Q: What does ML-r2SCAN+rVV10 give for Mg2CaSnS4 in P2/m?
A: The ΔE to next CB is 0.47 eV.